ML-r²SCAN and r²SCAN+rVV10 gives CrC2F3 (space group R-3c) a static dielectric constant of 4.40. ML-DFT-r2SCAN predicts that NaNdTi2O6 (space group Pmc2_1) has a static dielectric constant of 54.3. ML-DFT-r2SCAN predicts that Al2PbAu2Se5S (space group Cc) has a static dielectric constant of 13.5. ML-DFT-r2SCAN predicts that Li2CeF6 (space group P-31m) has a static dielectric constant of 10.4. ML-r²SCAN and r²SCAN+rVV10 predicts that Si2Te3Se (space group I-4) has a static dielectric constant of 8.0. ML-r²SCAN+U and HSE06 gives Ni3ZrO5 (space group P3) a static dielectric constant of 14.5. ML-DFT-r2SCAN predicts that Ca7Si8O22(O2) (space group C2/m) has a static dielectric constant of 7.4. ML-DFT-r2SCAN predicts that CsNa2AuO2 (space group P1) has a static dielectric constant of 8.7. ML-DFT-r2SCAN predicts that Tb4NS3Cl3 (space group P-1) has a static dielectric constant of 13.2. ML-DFT-r2SCAN predicts that Al10Si2S19 (space group Pm) has a static dielectric constant of 7.9. ML-DFT-r2SCAN gives BaCaAgF7 (space group P2_1/c) a static dielectric constant of 8.8. ML-r²SCAN+U and HSE06 gives TiSbO3(CO2) (space group Cm) a static dielectric constant of 19.1. ML-r²SCAN and HSE06 predicts that Cu2As2O7 (space group C2/c) has a static dielectric constant of 8.0. ML-r²SCAN+U and HSE06 predicts that Ca2TaWO6 (space group P21/c) has a static dielectric constant of 20.1. ML-DFT-r2SCAN predicts that KGa(SeO3)2 (space group Pnma) has a static dielectric constant of 8.3. ML-r²SCANh predicts that Tl5Ga2Cu3Ag2Se3S5 (space group P1) has a static dielectric constant of 24.9.